Machine-learning estimates, not calculations

cubic RbAu(110) on cubic C(110) was studied in surrogate r2SCAN+rVV10, where its work of separation equals 1 J/m².

tetragonal Bi2O2Te(101) on cubic LiBr(100) was studied in surrogate r2SCAN+rVV10, where its work of separation equals 0.3 J/m².

Within surrogate r2SCAN+rVV10, cubic Ag2O(110) on orthorhombic Ag2SO4(011) is found to have a work of separation of 1.1 J/m².

Within surrogate r2SCAN+rVV10, orthorhombic LaRh(111) on SnSe(100) (Pnma) (remark: this method failed a lab check: work of separation) is found to have a work of separation of 1.4 J/m².

Within surrogate r2SCAN+rVV10, hexagonal Mo2GaC(0001) on orthorhombic InGaN2(100) [wurtzite (11-20)] (remark: this method failed a lab check: work of separation) is found to have a work of separation of 3.5 J/m².

Fm-3m Ir2P(100) on I4/m Ba2CaWO6(110) was studied in surrogate r2SCAN+rVV10 (remark: this method failed a lab check: work of separation), where its work of separation equals 2 J/m².

Within surrogate r2SCAN+rVV10, hexagonal CoSn(10-10) on hexagonal ZnO(10-10) (remark: this method failed a lab check: work of separation) is found to have a work of separation of 1.5 J/m².

Within surrogate r2SCAN+rVV10, Cmcm CaAg(010) on P6/mmm NbAu2(11-20) is found to have a work of separation of 2.3 J/m².